formula  symmetry  system  method  result
CaLa16Bi9Sb12  I2_12_12_1, #24  -  ML-r2SCAN+rVV10  width of hyperbolic range 0.000 eV
CaLaMg3Pd3  P-6m2, #187  -  ML-r²SCAN  volume 21.9 Å³ per atom
LaGd2Ni6Sn2Au  P4/mmm, #123  -  ML-r²SCAN  unscreened plasma energy of free electrons 3.40 eV
TlUF3  R3  -  ML-r2SCAN+rVV10  estimated least direct gap with spin-orbit coupling 0.59 eV
Ca3Pd2Ga4  C2/m, #12  -  ML-r²SCAN  lowest plasmon 12.4 eV
CaMgCr(PO4)2  P-1, #2  at 300 K  ML-r2SCAN+U  frequency below which heat is carried (90%) 247 cm-1
NH4MnP3S6  R3, #146  -  ML-r2SCAN and PBEsol+U  largest longitudinal e 0.24 C/m²
Ba6GaN2  C2/m  -  ML-r2SCAN+rVV10  transverse sound speed 1.25 km/s
Pb2ZnWO6  P21/c  -  ML-r²SCAN  vibrational free energy (100 K) 48.6 meV/atom
Y3Mg2Pd3Ni  Amm2  -  ML-r²SCAN  mean sound speed 2.35 km/s
bismuth(III) chloride  P6_3/mmc, #194  -  ML-r2SCAN+rVV10  vibrational free energy (50 K) 22.7 meV/atom
LiGeSeS  P2_1/c, #14  -  ML-r2SCAN shifted to the HSE06 gap  estimated onset above band gap 0.179 eV
Cu3(BO3)2  P-1  -  ML-r2SCAN+U+rVV10  estimated least direct gap 2.04 eV
La3Pt2AgIn3  P-62m, #189  -  ML-r²SCAN  colour CIELAB (L*) 78.1
Sr3AlSb3  Cmce  -  ML-r2SCAN+rVV10  Debye temperature of the mean phonon frequency 235 K
Ag14SnHgF24  Amm2, #38  -  ML-r²SCAN  resistivity times mean free path along worst axis 266 ×10⁻¹⁶ Ω m²
NiB2S4  Cc  -  ML-r²SCAN  largest shear d 5.5 pC/N
(100) trizinc diarsenate surface  P2_1/c, #14  -  ML-r²SCAN  estimated gap at face 2.86 eV
Ba3TiO5  P4/ncc  at 300 K  ML-r²SCAN  lattice thermal diffusivity 0.66 mm²/s
NaW3S7  P1, #1  -  ML-r2SCAN+rVV10 shifted to the HSE06 gap  refractive index at long wavelengths 2.95
Ca2MgTi6Nb3In6Pd4  C2/m, #12  -  ML-r²SCAN  elastic constant (C44) 46.1 GPa
BaZnInGaSe5  C2/c  -  ML-r2SCAN+rVV10  widest phonon gap 14 cm-1
RbAlPO4Cl  C2/m, #12  at 300 K  ML-r²SCAN  four phonon percent of heat carrying phonons scattering 19.7
Mn2AlNi2IrO12  P-31c, #163  -  ML-r²SCAN  density 6.35 g/cm³
RaIn2Te4  P4/nbm  -  ML-r2SCAN+rVV10 and r2SCAN  hole polaron binding 19.2 meV
ScPtCu2  P4/mmm  -  ML-r²SCAN  interband ε2 (0.75 eV) 17.5
ordered Mg0.4Cd0.2Zn0.4Te  I-4m2, #119  -  ML-r2SCAN+rVV10 and r2SCAN  size of hydrostatic d 0.02 pC/N
YNi2Sr2C  I4/mmm, #139  -  ML-r²SCAN  reflectance (633 nm) 44.2 %
Sr9AgAu2O3  Pmm2, #25  -  ML-r²SCAN  interband ε2 (1.25 eV) 12.6
Ni3PdAu2  P4/mmm  -  ML-r²SCAN  rms Fermi velocity 4.14 ×10⁵ m/s
Tl2Mg2Si2O9  P2_1, #4  -  ML-r²SCAN  net magnetic moment 0.000 μB per atom
C10H8TlN4O2  P-1, #2  -  ML-r2SCAN with spin–orbit coupling  conduction spin splitting 0.0 meV